A fitted model's guesses for possibly hypothetical materials:

[ML-r²SCAN] Ba3 Pt2 Sc1 Zn1 (R-3m): estimated bandgap energy = 0.00 eV
[ML-r²SCAN] Ca6Zn4Ag3Au3 (Cmcm): estimated bandgap energy = 0.00 eV